Estimated by a model fitted to DFT

crystal & system & functional & remark & transition level ε(+2/0) measured down from the CBM [eV] \\
\hline
AlAs & vacant As site paired with a vacant As site & ML-HSE06 & shallow levels aren't counted & 1.2 \\